compound & theory & remark & Schottky barrier height for holes [eV] \\
\hline
body-centered cubic K (110)/B1 MgO (100) interface & ML-r2SCAN+rVV10 with HSE06 band edges & this method failed a lab check & 4.33 \\
Im-3m Mo(110) on I-42m Cu2ZnGeTe4(103) & ML-r2SCAN+rVV10 with HSE06 band edges & this method failed a lab check & 0.19 \\
Pm-3m YPt3(110) on F-43m ZnS(111)A, fit 2 & ML-r2SCAN+rVV10 with HSE06 band edges & this method failed a lab check & 1.75 \\
cubic TaC (100)/cubic CdF2 (111) interface, fit 3 & ML-r2SCAN+rVV10 with HSE06 band edges & this method failed a lab check & 5.21 \\
bct In (101)/cubic Y3Al5O12 (110) interface & ML-r2SCAN+rVV10 with HSE06 band edges & this method failed a lab check & 4.17 \\
hexagonal Ti (0001)/rhombohedral Bi2Se3 (0001) interface & ML-r2SCAN+rVV10 with HSE06 band edges & this method failed a lab check & 0.83 \\
rhombohedral Sb (0001)/bixbyite Lu2O3 (110) interface & ML-r2SCAN+rVV10 with HSE06 band edges & this method failed a lab check & 2.75 \\
P4/nmm ZrS(001) on Fd-3m La2Zr2O7(110) & ML-r2SCAN+rVV10 with HSE06 band edges & this method failed a lab check & 4.18 \\
P6/mmm TiB2(0001) on Pbcm CaNb2O4(010) & ML-r2SCAN+rVV10 with HSE06 band edges & this method failed a lab check & 0.00 \\
P-3m1 Sc2C(01-11) on P3121 Se(10-10) & ML-r2SCAN+rVV10 with HSE06 band edges & this method failed a lab check & 0.55 \\
cubic ZrN (100)/cubic SrS (100) interface & ML-r2SCAN+rVV10 with HSE06 band edges & this method failed a lab check & 3.25 \\
Fm-3m Rh(100) on R-3m Bi2Te3(0001) & ML-r2SCAN+rVV10 with HSE06 band edges & this method failed a lab check & 0.74 \\
Fm-3m Pt(111) on Fm-3m CeO2(111), fit 3 & ML-r2SCAN+rVV10 with HSE06 band edges & this method failed a lab check & 2.57 \\
Pu2C3-type Y2C3 (110)/o-Zr3N4 (100) interface & ML-r2SCAN+rVV10 with HSE06 band edges & this method failed a lab check & 1.80 \\
Pm-3m RuAl(100) on P42/mnm MgF2(110) & ML-r2SCAN+rVV10 with HSE06 band edges & this method failed a lab check & 7.06 \\
cubic TiIr3 (100)/tetragonal Cu2ZnGeS4 (001) interface & ML-r2SCAN+rVV10 with HSE06 band edges & this method failed a lab check & 0.87 \\
Fd-3m LuIr2(111) on P-3m1 ZrSe2(0001) & ML-r2SCAN+rVV10 with HSE06 band edges & this method failed a lab check & 0.70 \\
orthorhombic NiSi (011)/orthorhombic Na2PtO2 (001) interface & ML-r2SCAN+rVV10 with HSE06 band edges & this method failed a lab check & 1.82 \\
body-centered cubic W (111)/rhombohedral InSe (0001) interface & ML-r2SCAN+rVV10 with HSE06 band edges & this method failed a lab check & 0.49 \\
rhombohedral Bi4Se3 (0001)/tetragonal AlGaAs2 (112) [zincblende (110)] interface & ML-r2SCAN+rVV10 with HSE06 band edges & this method failed a lab check & 0.71 \\
P41212 Ti5Si4(100) on R-3m KDyS2(0001) & ML-r2SCAN+rVV10 with HSE06 band edges & this method failed a lab check; 4f levels left out & 2.07 \\
cubic YPd3 (100)/cubic In2O3 (100) interface & ML-r2SCAN+rVV10 with HSE06 band edges & this method failed a lab check & 3.05 \\
Pnma IrGe(101) on F-43m NbRuSb(100) & ML-r2SCAN+rVV10 with HSE06 band edges & this method failed a lab check & 0.67 \\
hexagonal Ta2GaC (0001)/rhombohedral Ba3Nb2O8 (01-15) interface, fit 2 & ML-r2SCAN+rVV10 with HSE06 band edges & this method failed a lab check & 4.62 \\
tetragonal TiAlN2 (001) [rock salt (100)]/tetragonal Cu2HgSiTe4 (001) interface & ML-r2SCAN+rVV10 with HSE06 band edges & this method failed a lab check & 0.40 \\
orthorhombic LaRh (010)/rhombohedral Bi2Te2Se (0001) interface & ML-r2SCAN+rVV10 with HSE06 band edges & this method failed a lab check & 0.90 \\
cubic LuPd (100)/tetragonal MgSiAs2 (110) interface & ML-r2SCAN+rVV10 with HSE06 band edges & this method failed a lab check & 1.19 \\
FeB-type ZrGe (001)/rhombohedral YOF (0001) interface & ML-r2SCAN+rVV10 with HSE06 band edges & this method failed a lab check & 4.63 \\
full-Heusler Co2FeGa (111)/tetragonal Ga2AsP (100) [zincblende (110)] interface & ML-r2SCAN+rVV10 with HSE06 band edges & this method failed a lab check & 0.73 \\
Fm-3m Al(111) on Pm-3m Ca3SnO(100) & ML-r2SCAN+rVV10 with HSE06 band edges & this method failed a lab check & -0.40 \\
Pm-3m RuAl(100) on Fm-3m Li2O(111) & ML-r2SCAN+rVV10 with HSE06 band edges & this method failed a lab check & 3.25 \\
cubic ZrIr3 (110)/orthorhombic Ag3PS4 (100) interface & ML-r2SCAN+rVV10 with HSE06 band edges & this method failed a lab check & 1.02 \\